Crystal, Symmetry, Case, Method, Remark, Result
tetragonal InNb4C3, "P4322, No. 95", -, ML-r2SCAN meta-GGA, -, bulk modulus 217 GPa
orthorhombic Ti5HgBa6, "Cmmm, No. 65", -, ML-r2SCAN meta-GGA, -, formation energy 0.15 eV/atom
orthorhombic PdNiTi3Sc3, "Cmmm, No. 65", (010) face, ML-DFT (PBEsol), -, work function 3.34 eV
triclinic Pt3RuAg2Mg, "P-1, No. 2", -, ML-r2SCAN meta-GGA, -, estimated band gap 0.00 eV
cubic Rh23Pt12Ta3Np, "Pm-3m, No. 221", -, ML-r2SCAN meta-GGA, -, plasma frequency 4.62 eV
B2 TbMg(110)/fcc Cu(100) stack, -, -, ML-r2SCAN+rVV10, this method failed a lab check, work of separation 2.82 J/m²
monoclinic NiLi4GeO6, "C2, No. 5", -, ML-HSE06 hybrid DFT, -, estimated band gap 3.25 eV
Fe(110)/LaScO3(100) stack, -, -, ML-r2SCAN+rVV10, this method failed a lab check, work of separation 1.80 J/m²
"cubic CoGa(111)/fcc Cu(110) stack, lattice match 4", -, -, ML-r2SCAN+rVV10, this method failed a lab check, work of separation 3.85 J/m²
"junction between In0.125Al0.125Ga0.75N and InxGa1−xN (x = 0.125), pseudomorphic on AlN(0001)", -, -, ML-HSE06 + SOC, this method failed a lab check, electron barrier from the first layer into the second -0.13 eV
"junction between Hg0.5Zn0.3125Mg0.1875Te and CdTe, pseudomorphic on Zn0.125Cd0.875Te(001)", -, -, ML-HSE06 + SOC, this method failed a lab check, hole barrier from the first layer into the second 0.16 eV
"junction between BaxPb1−xHfO3 (x = 0.5) and PbZrxSn1−xO3 (x = 0.25), pseudomorphic on Ba0.5Pb0.5Hf0.5Ti0.5O3(001)", -, -, an ML model of a dielectric-dependent hybrid + SOC, this method failed a lab check, electron barrier from the first layer into the second -0.74 eV
orthorhombic Ba2GeSbS2, "Pnma, No. 62", (201) face, ML-r2SCAN meta-GGA, -, surface energy 0.40 J/m2
orthorhombic Th3SiBi2, "Fddd, No. 70", -, ML-r2SCAN meta-GGA, -, bulk modulus 79 GPa
orthorhombic Zr2SrGe8, "Cmcm, No. 63", -, ML-r2SCAN meta-GGA, -, resistivity at 300 K 41.0 μΩ cm
interface between crystalline MoScC2 and HfO2, -, -, ML-r2SCAN meta-GGA, a learned potential made the glass; this method failed a lab check, effective work function 4.19 eV